Estimates, from a fitted model

For each compound: ML-estimated formation enthalpy [eV atom⁻¹]; ML-estimated heat conductivity [W/(m K)]; ML-estimated highest zone-center phonon frequency [cm⁻¹]; ML-estimated Debye temperature [kelvins]
Fe1.02Te0.2Se0.8 | -0.32 3.18 279 200
K2SeO3 | -1.67 1.44 792 260
LiZnS2 | -1.12 5.4 419 350
Rb2ZnF4 | -2.91 1.81 398 280
TlAu | -0.10 40.2 122 120
FeTe6O13 | -1.17 1.67 781 280
Lu2S3O12 | -2.37 3.60 1285 320
Na3SmC3O9 | -2.21 1.47 1508 400
Ta0.5Nb1.5N | -0.94 30.1 616 450
CrAlO3 | -2.91 8.2 752 820
ClSi3 | -0.38 8.2 525 370
Rb2TlTe2 [I4/mmm, No. 139] | -0.84 0.55 140 120
TiPdNi2 | -0.52 17.3 267 440
LiAg3Se2 | -0.44 0.406 276 180
Ba3Sr2SnRu3O13 | -2.28 1.60 753 370
GdCo | -0.17 12.8 196 230